Surrogate-model predictions

| crystal | symmetry | system | functional | result |
|---|---|---|---|---|
| polar orthorhombic HfO2 | - | Al_i migration, charge state -1 | estimated DFT-r2SCAN | migration barrier 1.64 eV |
| β-Ga2O3 | No. 12 | Mn_Ga-As_Ga complex | ML-predicted DFT-HSE06 | association energy (n-type limit, E_F = E_c, energy released on pairing) 0.07 eV |
| tetragonal ZrO2 | - | W_i migration, charge state +4 | estimated DFT-HSE06 | migration barrier 2.35 eV |